These calculated values have been blurred a little, so none is exact

gallium mononitride (GaN), F_i-V_Ga associate
functional: approximate HSE06
remark: v_Ga–F_i(0) can rearrange into a lower defect; v_Ga–F_i can rearrange into a lower defect
transition level above valence band (0/-1): 1.05 eV

orthorhombic hafnium(IV) oxide (HfO2) in Pca2_1, orthorhombic, H_i-V_Hf associate
functional: approximate HSE06
transition level above valence band (-1/-3): 1.82 eV